Crystal & Symmetry & Theory & Result \\
\hline
tetragonal AuRhTiZn & P4mm & ML-r²SCAN & Drude plasma frequency 4.2 eV \\
trigonal HfPt$_3$Ru$_8$Zn$_{12}$ & P3m1 & ML-r²SCAN & Drude plasma frequency 3.3 eV \\
orthorhombic Ni$_{14}$SiV & Pmm2 & ML-r²SCAN & Drude plasma frequency 2.9 eV \\
tetragonal Cu$_2$PdRhSn$_2$Ti$_2$ & P$\bar{4}$m2 & ML-r²SCAN & Drude plasma frequency 2.8 eV \\
monoclinic Al$_2$Au$_2$Pd$_3$ & C2/m & ML-r²SCAN & Drude plasma frequency 6.2 eV \\
cubic Au$_2$Ga$_2$Ge$_3$MnZr$_6$ & Fm$\bar{3}$m & ML-r²SCAN & Drude plasma frequency 2.0 eV \\
hexagonal CaMn$_6$Sn$_6$ & P6/mmm & ML-r²SCAN & Drude plasma frequency 3.2 eV \\
LaHf5Ta2N8 & R-3m & ML-r²SCAN & Drude plasma frequency 5.2 eV \\
Pd15PbBi4 & P4/mmm & ML-r²SCAN & Drude plasma frequency 3.1 eV \\
tetragonal BaFeHo$_2$S$_5$ & I4/mcm & ML-r²SCAN & Drude plasma frequency 0.7 eV \\
tetragonal AlGa$_2$ & I4/mmm & ML-r²SCAN & Drude plasma frequency 9.9 eV \\
tetragonal FePdScZr & P4mm & ML-r²SCAN & Drude plasma frequency 4.4 eV \\
hexagonal Mg$_3$Rh$_2$Sr & P6/mmm & ML-r²SCAN & Drude plasma frequency 3.9 eV \\
rhombohedral Hf$_2$N$_2$Y & R$\bar{3}$m & ML-r²SCAN & intraband plasma energy at the r2SCAN level 3.4 eV \\
monoclinic BiRh$_3$Te$_5$ & P2/m & ML-r²SCAN & Drude plasma frequency 2.9 eV \\
AuY$_2$Te$_2$ & C2/c, #15 & ML-r²SCAN+rVV10 & Drude plasma frequency 2.1 eV \\